Estimated by a model fitted to DFT

When NaCl(100) covered by CuTe(001) is calculated with surrogate r2SCAN+rVV10 (remark: this method failed a lab check: work of separation), the work of separation is 0.2 J/m².

When GdAlO₃(110) covered by FeSn(10-10) is calculated with surrogate r2SCAN+rVV10 (remark: this method failed a lab check: work of separation), the work of separation is 1.2 J/m².

We ran surrogate r2SCAN+rVV10 on Fm-3m NbN(100) on I4/mmm Ca2ZnN2(001) (remark: this method failed a lab check: work of separation) and found that its work of separation is 1.4 J/m².

When hexagonal Si₃N₄(10-10) covered by ScAl₃(111) is calculated with surrogate r2SCAN+rVV10 (remark: this method failed a lab check: work of separation), the work of separation is 2.4 J/m².

When P63/mmc AuSn(10-11) on P63mc BeO(11-20) is calculated with surrogate r2SCAN+rVV10 (remark: this method failed a lab check: work of separation), the work of separation is 0.5 J/m².

We ran surrogate r2SCAN+rVV10 on Fm-3m PbTe(100) on P43212 Y2Ge2O7(001) and found that its work of separation is 0.7 J/m².

We ran surrogate r2SCAN+rVV10 on ZnSe(110) covered by Ag₂SO₄(011) and found that its work of separation is 0.9 J/m².

We ran surrogate r2SCAN+rVV10 on R-3 CaSnO3(01-12) on I4/mcm RbN3(112) and found that its work of separation is 0.7 J/m².

We ran surrogate r2SCAN+rVV10 on orthorhombic SrZrO₃(001) covered by Nb(110) (remark: this method failed a lab check: work of separation) and found that its work of separation is 2.1 J/m².

We ran surrogate r2SCAN+rVV10 on P63/mmc Ti2AlN(0001) on Pm-3m YPd3(111) and found that its work of separation is 4.5 J/m².

We ran surrogate r2SCAN+rVV10 on Fm-3m Ac(111) on P3121 IrGe4(0001) and found that its work of separation is 2.6 J/m².

When rhombohedral CuAlO₂(01-12) covered by monoclinic Ga₂O₃(100) is calculated with surrogate r2SCAN+rVV10, the work of separation is 1.4 J/m².

We ran surrogate r2SCAN+rVV10 on LiNbO₂(0001) covered by YbPd(111) (remark: this method failed a lab check: work of separation) and found that its work of separation is 1.2 J/m².

We ran surrogate r2SCAN+rVV10 on TiW(111) [bcc (111)] covered by YPt₂(100) and found that its work of separation is 4.3 J/m².

We ran surrogate r2SCAN+rVV10 on LaSeF(0001) covered by Rb₂O(111) and found that its work of separation is 1.5 J/m².

When CuAu(101)/NiSi₂(110) is calculated with surrogate r2SCAN+rVV10 (remark: this method has passed no lab check, and failed one on pairs that react), the work of separation is 2.5 J/m².